Estimates for ideal, clean interfaces

estimated r2SCAN+rVV10 predicts that Ti (0001) deposited on rutile-type RuO$_{2}$ (101) (remark: this method has passed no lab check, and failed one on pairs that react) has a reversible work per unit area to separate the interface into two free surfaces of 7.08 J m-2.
estimated r2SCAN+rVV10 predicts that YRh$_{2}$ (110) deposited on Zr$_{5}$Te$_{4}$ (110) has a work per unit area to separate the interface into two free surfaces of 2.2 J m-2.
estimated r2SCAN+rVV10 gives Co$_{2}$FeAl (111) deposited on ZrSiO$_{4}$ (100) (remark: this method failed a lab check: work of separation) a work per unit area to separate the interface into two free surfaces of 1.27 J m-2.
estimated r2SCAN+rVV10 gives SnO$_{2}$ (100) deposited on CuAlS$_{2}$ (101) a work per unit area to separate the interface into two free surfaces of 1.35 J m-2.
estimated r2SCAN+rVV10 predicts that Ti$_{5}$Si$_{3}$ (10$\bar{1}$1) deposited on ZrGe (010) has a work per unit area to separate the interface into two free surfaces of 3.17 J m-2.
estimated r2SCAN+rVV10 predicts that Ru$_{5}$Si$_{3}$ (010) deposited on Ta$_{2}$Ni (101) has a work per unit area to separate the interface into two free surfaces of 5.52 J m-2.
estimated r2SCAN+rVV10 predicts that Cmcm YSi(001) on Fm-3m Fe3Al(100) has a work per unit area to separate the interface into two free surfaces of 2.73 J m-2.
estimated r2SCAN+rVV10 predicts that AgMg (110) deposited on Ga$_{2}$O$_{3}$ (11$\bar{2}$0) (corundum type) (remark: this method failed a lab check: a work of adhesion's change between two substrates) has a reversible work per unit area to separate the interface into two free surfaces of 1.6 J m-2.
estimated r2SCAN+rVV10 gives K (110) deposited on ζ-Fe2N-type Mo$_{2}$C (101) (remark: this method has passed no lab check, and failed one on pairs that react) a reversible work per unit area to separate the interface into two free surfaces of 1.03 J m-2.
estimated r2SCAN+rVV10 gives Ni (100) deposited on NaH (100) (remark: this method failed a lab check: work of separation) a work per unit area to separate the interface into two free surfaces of 1.51 J m-2.
estimated r2SCAN+rVV10 predicts that P63/mmc Tc(10-10) on R-3m RbNdSe2(0001) (remark: this method failed a lab check: work of separation) has a work per unit area to separate the interface into two free surfaces of 0.5 J m-2.
estimated r2SCAN+rVV10 gives AuZn (100) deposited on TmOI (001) (remark: this method failed a lab check: work of separation) a work per unit area to separate the interface into two free surfaces of 0.57 J m-2.